Properties predicted by machine learning (not first-principles results)

ML-r2SCAN run on KSr3Be3(BO3)3F4 [R3m] finished: total infrared intensity = 13691 km/mol
ML-r2SCAN+U and HSE06 run on NiSi2O2(AsO4)2 [#14] finished: total infrared intensity = 11029 km/mol
ML-r2SCAN+rVV10 and r2SCAN run on SrPbSe2 [#123] finished: total infrared intensity = 1612 km/mol
ML-r2SCAN+rVV10 and r2SCAN run on Sr4As2O [#139] finished: total infrared intensity = 3235 km/mol
ML-r2SCAN+rVV10 and r2SCAN run on Sr6TeS5 [C2/m] finished: total infrared intensity = 3905 km/mol
ML-r2SCAN and HSE06 run on ZnSnF6 [#2] finished: total infrared intensity = 1801 km/mol
ML-r2SCAN run on SrGaSbO5 [#15] finished: total infrared intensity = 5317 km/mol
ML-r2SCAN run on BaYb2F8 [#12] finished: total infrared intensity = 2811 km/mol
ML-r2SCAN+rVV10 and r2SCAN run on C12H8F12I2N2 [#2] finished: total infrared intensity = 4267 km/mol
ML-r2SCAN+U and HSE06 run on Zn2FeNp3O8 [#148] finished: total infrared intensity = 11666 km/mol
ML-r2SCAN run on RbTbO2 [#141] finished: total infrared intensity = 2650 km/mol
ML-r2SCAN run on YGa2As3 [#36] finished: total infrared intensity = 1771 km/mol
ML-r2SCAN run on AgInF4 [P21/c] finished: total infrared intensity = 1217 km/mol
ML-r2SCAN run on zinc-blende BSb finished: total infrared intensity = 52 km/mol
ML-r2SCAN+U and HSE06 run on Li2CuW2O8 [#83] finished: total infrared intensity = 11502 km/mol
ML-r2SCAN+rVV10 and r2SCAN run on DyAgO2 [#113] finished: total infrared intensity = 2792 km/mol
ML-r2SCAN run on Sr3Ga2O6 [#2] finished: total infrared intensity = 5653 km/mol
ML-r2SCAN run on BaMo2O7 [#57] finished: total infrared intensity = 10374 km/mol
ML-r2SCAN+rVV10 and r2SCAN run on InGeAsS [#186] finished: total infrared intensity = 664 km/mol
ML-r2SCAN run on RbNa2AlO3 [#6] finished: total infrared intensity = 2709 km/mol
ML-r2SCAN run on YBO2S [#36] finished: total infrared intensity = 4874 km/mol
ML-r2SCAN run on Cu6TaNbSe8 [#216] finished: total infrared intensity = 357 km/mol
ML-r2SCAN run on Ba4GaNbO8 [#14] finished: total infrared intensity = 12983 km/mol
ML-r2SCAN and HSE06 run on SrRhTeO6 [#149] finished: total infrared intensity = 5559 km/mol
ML-r2SCAN run on Na2GaF5 [#63] finished: total infrared intensity = 1501 km/mol
ML-r2SCAN+rVV10 and r2SCAN run on Cs4ZnAs2 [#166] finished: total infrared intensity = 710 km/mol
ML-r2SCAN run on CaAg2SnF8 [#10] finished: total infrared intensity = 2514 km/mol
ML-r2SCAN+U and HSE06 run on La(HCO2)3 [#160] finished: total infrared intensity = 8098 km/mol
ML-r2SCAN run on Cu2ScGaO4 [#164] finished: total infrared intensity = 5174 km/mol
ML-r2SCAN run on Sr2In2O5 [#123] finished: total infrared intensity = 5662 km/mol
ML-r2SCAN+U and HSE06 run on Sr2MnHfO6 [#87] finished: total infrared intensity = 13685 km/mol
ML-r2SCAN+U and HSE06 run on Rb3CoF6 [C2/m] finished: total infrared intensity = 1961 km/mol